Values estimated by a neural network for possibly hypothetical materials:

formula; symmetry; case; functional; remark; result
BaLa3Ni2Mo4O19; Amm2, #38; neutral vacant oxygen site (VO), O-rich chemical potentials; ML-r2SCAN+U; -; change of net moment 0.03 μB
Mg2In3Sn25Pt15; Pm, #6; -; ML-r2SCAN; -; colour CIELAB (L*) 79.2
Lu6GeTe2Se12S3; C2; -; ML-r2SCAN+rVV10; -; elastic constant (C13) 25 GPa
ordered LaNi2Ga0.5Al1.5; P-4m2, #115; -; ML-r2SCAN; -; interband ε2 (0.75 eV) 50.0
tungsten(IV) telluride (WTe2); Cmce, #64; -; ML-r2SCAN+rVV10 shifted to the HSE06 gap; -; refractive index at 589 nm (along c) 3.87
cubic Pt(100) on a cubic V(111) substrate; -; -; ML-r2SCAN+rVV10; -; contact potential 1.95 eV
SrSmSbMo3P6S10; Pnma, #62; -; ML-r2SCAN+rVV10; 4f levels left out; gap slope with pressure -24 meV/GPa
Ir(111)/MoN(10−11) interface; -; -; ML-r2SCAN+rVV10; this method failed a lab check; contact angle 66 degrees
MgLaZn; Imma, #74; -; ML-r2SCAN; -; absorption of a small sphere in water (400 to 700 nm) 19.9 μm²/μm³
GdScV2O8; I-4m2, #119; -; ML-r2SCAN shifted to the HSE06 gap; -; refractive index at 589 nm (across c) 2.10
Ni12ZnIn3; P4/mmm, #123; -; ML-r2SCAN; -; resistivity times mean free path along best axis 11.7 ×10⁻¹⁶ Ω m²
P(CH3)2I3; C2/m; -; ML-r2SCAN shifted to the HSE06 gap + spin-orbit coupling; -; refractive index at long wavelengths 2.25
Th2Pd2Au; P4/mbm; -; ML-r2SCAN; -; reflectance (650 nm) 56.2 %
Sb4Se3; Pnma, #62; -; ML-r2SCAN+rVV10; -; hole mass (along c) 0.78 m_e
cubic Li2S(110) deposited on monoclinic Ba2ZnO3(001), lattice match 2; -; -; ML-r2SCAN+rVV10 with HSE06 band edges; -; conduction offset (film less substrate) 0.33 eV
ordered Zn0.25Hg0.75Bi2S4; Pnnm, #58; neutral vacant sulfur site (VS); ML-HSE06+D3; -; change of the net moment by a vacancy -0.001 μB